CdHoLiNa9P5 in P2/m was studied in ML-r²SCAN, where its electronic permittivity by r2SCAN equals 6.72.
Within ML-r²SCAN, FeAl7Ti7La7Ca7O44 in P-1 is found to have an electronic permittivity by r2SCAN of 5.20.
Within ML-r2SCAN and r2SCAN+rVV10, CdCa2N2 in Ama2 is found to have an electronic permittivity of 6.98.
RhSr4O6 in R-3c was studied in ML-HSE, where its electronic permittivity equals 4.48.
MnMg3O4 in I4/mmm was studied in ML-r2SCAN+U and HSE06, where its electronic permittivity equals 3.37.
W2Si2O7 in C2/m was studied in ML-HSE, where its electronic permittivity equals 3.81.
In2Ge2O7 in Cccm was studied in ML-HSE, where its electronic permittivity equals 3.48.
Within ML-HSE06, on the structure from r2SCAN+U+rVV10, WNbFeO7 in P321 is found to have an electronic permittivity of 4.94.